compound  method  ρ [g/cc]
non-crystalline Si-Al-Sc-O-N (cation ratio Si:Al:Sc = 56:23:21, N/(N+O) = 0.21)  an ML model of a learned potential  2.83
non-crystalline SiMgAlOx (Si:Mg:Al = 52:40:8)  an ML model of a learned potential  2.55
non-crystalline silicon yttrium oxide (Y/(Si+Y) = 0.09)  an ML model of a learned potential  2.41
amorphous Si87Mg13 oxide  an ML model of a learned potential  2.25
non-crystalline As–Te–Se (23 at.% As, 58 at.% Te and 19 at.% Se)  an ML model of a learned potential  5.28
non-crystalline Si-Sc-Ta-O-N (cation ratio Si:Sc:Ta = 78:14:8, N/(N+O) = 0.33)  an ML model of a learned potential  3.23
non-crystalline germanium aluminum oxide (Al/(Ge+Al) = 0.12)  an ML model of a learned potential  3.11
non-crystalline Ge–As–S (20 at.% Ge, 44 at.% As and 36 at.% S)  an ML model of a learned potential  3.61
amorphous Al70Sb20Y10 oxide  an ML model of a learned potential  3.71
non-crystalline Si–Se (46 at.% Si and 54 at.% Se)  an ML model of a learned potential  3.14
amorphous Ge47Te53  an ML model of a learned potential  5.46
non-crystalline Ge–Sb–S (6 at.% Ge, 9 at.% Sb and 85 at.% S)  an ML model of a learned potential  2.51
non-crystalline SiLaMgOx (Si:La:Mg = 73:21:6)  an ML model of a learned potential  3.17
non-crystalline ScSiYOx (Sc:Si:Y = 39:35:26)  an ML model of a learned potential  3.74
non-crystalline MgSiLaOx (Mg:Si:La = 52:34:14)  an ML model of a learned potential  3.48
amorphous Si55Al27Y18 oxynitride with 23% N  an ML model of a learned potential  3.19
non-crystalline SiAlSrOx (Si:Al:Sr = 54:38:8)  an ML model of a learned potential  2.59
non-crystalline Ge–Si–As–S (18 at.% Ge, 17 at.% Si, 24 at.% As and 41 at.% S)  an ML model of a learned potential  2.94
non-crystalline lanthanum silicon oxide (Si/(La+Si) = 0.18)  an ML model of a learned potential  5.62
amorphous Al76Si24 oxide  an ML model of a learned potential  2.76
amorphous Se62La38 oxide  an ML model of a learned potential  4.53
amorphous Sb46La34Mg20 oxide  an ML model of a learned potential  5.06
amorphous Si53Sc42Au5 oxynitride with 17% N  an ML model of a learned potential  3.19
non-crystalline SrAlSiTaOx (Sr:Al:Si:Ta = 37:34:14:15)  an ML model of a learned potential  4.32
non-crystalline Si–As–Sb–Te–Se (12 at.% Si, 28 at.% As, 10 at.% Sb, 46 at.% Te and 4 at.% Se)  an ML model of a learned potential  4.99
non-crystalline As–Sb–Se–S (15 at.% As, 36 at.% Sb, 41 at.% Se and 8 at.% S)  an ML model of a learned potential  4.96
non-crystalline Ge–As–Te–Se (25 at.% Ge, 37 at.% As, 32 at.% Te and 6 at.% Se)  an ML model of a learned potential  4.98
non-crystalline La-Si-Ta-O-N (cation ratio La:Si:Ta = 58:33:9, N/(N+O) = 0.29)  an ML model of a learned potential  5.59
amorphous Si70Cu20Sc10 oxide  an ML model of a learned potential  2.52
non-crystalline MgYTaOx (Mg:Y:Ta = 66:25:9)  an ML model of a learned potential  4.41
amorphous Ge36Si50Se14  an ML model of a learned potential  4.08
non-crystalline Si–As–Se (8 at.% Si, 27 at.% As and 65 at.% Se)  an ML model of a learned potential  3.93